Surrogate-model predictions

the GeSb2Te4(0001)/BaZnF4(110) interface was studied in estimated r2SCAN+rVV10, where its work of interfacial separation equals 0.25 J/m2.

Pnma LaGaO3(110) on Pmc21 AlInN2(010) [wurtzite (10-10)] was studied in estimated r2SCAN+rVV10, where its work of interfacial separation equals 1.69 J/m2.

Within estimated r2SCAN+rVV10, the interface between Nb(110) and CoSi2(111) (fluorite type) (remark: this method has passed no lab check, and failed one on pairs that react) is found to have a work of separation (WoS) of 4.07 J/m2.

Within estimated r2SCAN+rVV10, the Ni3P(110)/Ag2BaS2(10-11) interface (remark: this method failed a lab check: work of separation) is found to have a work of interfacial separation of 1.05 J/m2.

I4/mmm In(101) on Pm-3m BaNbO3(100) was studied in estimated r2SCAN+rVV10, where its work of interfacial separation equals 1.07 J/m2.

Within estimated r2SCAN+rVV10, the Ca(110)/Dy2O2Te(103) interface (remark: this method failed a lab check: work of separation) is found to have a work of interfacial separation of 1.41 J/m2.

the Ca3GeO(110)/MgBr2(0001) interface was studied in estimated r2SCAN+rVV10, where its work of interfacial separation equals 0.36 J/m2.

Within estimated r2SCAN+rVV10, Im-3m Fe(110) on Fm-3m TaC(100) is found to have a work of interfacial separation of 3.11 J/m2.

the Ag(110)/ScRh3(110) interface was studied in estimated r2SCAN+rVV10, where its work of interfacial separation equals 3.54 J/m2.

Within estimated r2SCAN+rVV10, the Ni3P(110)/TaSb2(20-1) interface is found to have a work of interfacial separation of 1.78 J/m2.

the NaNO3(0001)/SnSe2(0001) interface was studied in estimated r2SCAN+rVV10, where its work of interfacial separation equals 0.15 J/m2.

Within estimated r2SCAN+rVV10, Pnma IrGe(101) on I4/m Ba2CaWO6(112) (remark: this method failed a lab check: work of separation) is found to have a work of interfacial separation of 1.33 J/m2.

Within estimated r2SCAN+rVV10, the PrMg(100)/In(101) interface is found to have a work of interfacial separation of 1.96 J/m2.

R-3m Sb(01-15) on P6422 TaSi2(10-11) was studied in estimated r2SCAN+rVV10, where its work of interfacial separation equals 1.49 J/m2.

Within estimated r2SCAN+rVV10, P41212 Ti5Si4(001) on I4/mmm Ca4Sb2O(001) (remark: this method failed a lab check: work of separation) is found to have a work of interfacial separation of 1.58 J/m2.

Within estimated r2SCAN+rVV10, the ScRh3(110)/Bi(01-12) interface is found to have a work of interfacial separation of 2.81 J/m2.

the Ag(100)/In(101) interface was studied in estimated r2SCAN+rVV10, where its work of interfacial separation equals 1.68 J/m2.

the BaAgP(0001)/AlSb(111)B interface was studied in estimated r2SCAN+rVV10, where its work of interfacial separation equals 1.38 J/m2.

Within estimated r2SCAN+rVV10, the Pt2Ge(10-11)/monoclinic HfO2(11-1) interface (remark: this method failed a lab check: work of separation) is found to have a work of interfacial separation of 1.31 J/m2.

Within estimated r2SCAN+rVV10, the interface between Re(0001) and Ni2B(101) (CuAl2 type) (remark: this method has passed no lab check, and failed one on pairs that react) is found to have a work of separation (WoS) of 5.17 J/m2.

the interface between Pt(001) and TaB(111) (CrB type) was studied in estimated r2SCAN+rVV10 (remark: this method has passed no lab check, and failed one on pairs that react), where its work of separation (WoS) equals 5.57 J/m2.

the Li2O(111)/ZnGeO3(0001) interface was studied in estimated r2SCAN+rVV10, where its work of interfacial separation equals 1.13 J/m2.

Within estimated r2SCAN+rVV10, the VIr3(100)/Sm(0001) interface is found to have a work of interfacial separation of 4.34 J/m2.

Within estimated r2SCAN+rVV10, the CuInO2(11-20)/CuBS2(101) interface is found to have a work of interfacial separation of 0.97 J/m2.

the Bi3Se4(0001)/TaGe2(10-11) interface was studied in estimated r2SCAN+rVV10, where its work of interfacial separation equals 1.07 J/m2.

R-3m PtTe(0001) on Pm-3m FeCo(110) was studied in estimated r2SCAN+rVV10, where its work of interfacial separation equals 1.98 J/m2.

Pnma SrY2O4(100) on Pna21 ZnCl2(110) was studied in estimated r2SCAN+rVV10, where its work of interfacial separation equals 0.7 J/m2.

the Rh(110)/LaNbO4(010) interface was studied in estimated r2SCAN+rVV10 (remark: this method failed a lab check: work of separation), where its work of interfacial separation equals 1.18 J/m2.

the V3Si(110)/Na2HgO2(110) interface was studied in estimated r2SCAN+rVV10 (remark: this method failed a lab check: work of separation), where its work of interfacial separation equals 3.59 J/m2.

Within estimated r2SCAN+rVV10, the CuAl(11-2)/NdSe(100) interface is found to have a work of interfacial separation of 1.61 J/m2.

Within estimated r2SCAN+rVV10, Cu(001) on TaC(110) (rock salt structure) (remark: this method has passed no lab check, and failed one on pairs that react) is found to have a work of separation (WoS) of 3.67 J/m2.

Within estimated r2SCAN+rVV10, the Yb(110)/InTaO4(110) interface (remark: this method failed a lab check: work of separation) is found to have a work of interfacial separation of 3.12 J/m2.